Predictions of a model fitted to DFT for possibly hypothetical materials (not calculations):

[ML-r²SCAN shifted to the HSE06 gap] CuLaBaS3 (Pnma, orthorhombic): maximum theoretical PV efficiency for a 0.5-micrometer-thick absorber (direct absorption only) = 11 %
[ML-r²SCAN] CaIr2Ni (Cmmm, orthorhombic): electronic density of states N(EF) with SO coupling = 0.8 per eV per atom